Machine-learning estimates, not calculations

Within surrogate r2SCAN+rVV10, cubic CsAu(110) on monoclinic ZrS₃(001) is found to have a work of separation of 0.39 J/m².

antiperovskite Ti₃AlN(110) on cubic Ti₂C(110) was studied in surrogate r2SCAN+rVV10, where its work of separation equals 4.49 J/m².

P21/m TaSe3(10-1) on I41/amd WB(001) was studied in surrogate r2SCAN+rVV10, where its work of separation equals 0.54 J/m².

Fm-3m Li2Te(111) on R-3m Th3N4(0001) was studied in surrogate r2SCAN+rVV10, where its work of separation equals 0.57 J/m².

Within surrogate r2SCAN+rVV10, P63mc ZnS(0001)B on P-3m1 ZrSe2(0001) is found to have a work of separation of 0.23 J/m².

tetragonal Ca₄As₂O(001) on cubic NaBr(100) was studied in surrogate r2SCAN+rVV10, where its work of separation equals 0.35 J/m².

rhombohedral RbLuS₂(10-14) on trigonal Te(10-10) was studied in surrogate r2SCAN+rVV10, where its work of separation equals 0.36 J/m².

CsCl-type YbIn(111) on trigonal CaI₂(0001) was studied in surrogate r2SCAN+rVV10 (remark: this method failed a lab check: work of separation), where its work of separation equals 0.33 J/m².